Estimates for ideal, clean interfaces

compound, functional, remark, work of separation [J/m²]
Pnma TiSi(001) on Cmcm Zr3AlN(010), surrogate r2SCAN+rVV10, -, 3.04
Pm-3n Mo3Ga(111) on Fm-3m Ag(110), surrogate r2SCAN+rVV10, -, 2.95
cubic LaMg(110) on monoclinic NdS2(100), surrogate r2SCAN+rVV10, this method failed a lab check: work of separation, 1.56
orthorhombic VB(111) on hexagonal YSi2(11-20), surrogate r2SCAN+rVV10, -, 2.65
Pnma ZrPtGe(100) on Fm-3m Pt(100), surrogate r2SCAN+rVV10, -, 5.43
cubic MgPd(110) on hexagonal AlTi4N3(0001), surrogate r2SCAN+rVV10, -, 3.62
cubic Ni3Si(100) on cubic Co2FeAl(100), surrogate r2SCAN+rVV10, -, 4.4
hexagonal WC(11-20) on hexagonal Hf(0001), surrogate r2SCAN+rVV10, -, 5.04
rhombohedral SmSI(0001) on tetragonal Sr3Ti2O7(001), surrogate r2SCAN+rVV10, -, 0.33
Fd-3m HfW2(110) on Pm-3m TmTl(100), surrogate r2SCAN+rVV10, -, 3.55
cubic CoAl(110) on tetragonal Mg2NF(001), surrogate r2SCAN+rVV10, this method failed a lab check: work of separation, 1.37
I4/mmm Gd2BiO2(101) on I4/m Ti5Te4(110), surrogate r2SCAN+rVV10, -, 1.33